Task: estimate the ML-r2SCAN+rVV10 with HSE06 band edges result for the tetragonal MoSi2(001)/trigonal Si3N4(10-10) contact (remark: this method failed a lab check).
Answer: electron barrier 3.82 eV